Estimates for ideal, clean interfaces

Q: What does estimated r²SCAN+rVV10 give for I4/mmm TiGa3(001) on P-4m2 InGaSb2(100) [zincblende (110)] (remark: this method failed a lab check: work of separation)?
A: The work of separation is 1.47 J m⁻².